Rough figures, taken from calculations and perturbed at random

{"formula": "monoclinic HfO2", "case": "S–Zr defect pair (S_O–Zr_Hf)", "xc": "approximate HSE06", "binding energy (positive if they attract) (between neutral defects) [eV]": -0.2}
{"formula": "4H-SiC", "case": "C–O defect pair (C_Si–O_i)", "xc": "approximate HSE06", "remark": "C_Si–O_i(+3) can rearrange into a lower defect; the host may rearrange around C_Si–O_i(+3); C_Si–O_i can rearrange into a lower defect", "binding energy (positive if they attract) (C_Si(0) + O_i(+1) + 2 h⁺ → C_Si–O_i(+3)) [eV]": 2.54}
{"formula": "monoclinic ZrO2", "case": "C–Ge defect pair (C_O–Ge_Zr)", "xc": "approximate HSE06", "binding energy (positive if they attract) (Fermi level at mid-gap) [eV]": 2.56}
{"formula": "theta-Al2O3", "case": "Mg–Mg defect pair (Mg_Al–Mg_Al)", "xc": "approximate HSE06", "binding energy (positive if they attract) (between neutral defects) [eV]": -0.08}
{"formula": "wurtzite AlN", "case": "Ga–vacancy defect pair (Ga_Al–V_Al)", "xc": "approximate HSE06", "remark": "Ga_Al–v_Al can rearrange into a lower defect; v_Al can rearrange into a lower defect", "binding energy (positive if they attract) (Ga_Al(0) + v_Al(-2) → Ga_Al–v_Al(-2)) [eV]": 0.04}
{"formula": "zincblende GaAs", "case": "Si–Zn defect pair (Si_As–Zn_Ga)", "xc": "approximate HSE06", "binding energy (positive if they attract) (Si_As(-1) + Zn_Ga(-1) → Si_As–Zn_Ga(-2)) [eV]": -0.75}
{"formula": "wurtzite GaN", "sg": "P63mc", "case": "Li on Ga's site next to O on N's site", "xc": "approximate HSE06", "binding energy (positive if they attract) (Li_Ga(-2) + O_N(+1) → Li_Ga–O_N(-1)) [eV]": 1.68}
{"formula": "zinc-blende InP", "sg": "F-43m", "case": "S on P's site next to Sn on In's site", "xc": "approximate HSE06", "binding energy (positive if they attract) (Fermi level at the valence band's top) [eV]": -0.48}